tetragonal Sr₂Pt₄Ga₃Ge [P-4m2, #115] by ML-r2SCAN meta-GGA => elastic constant C33 137 GPa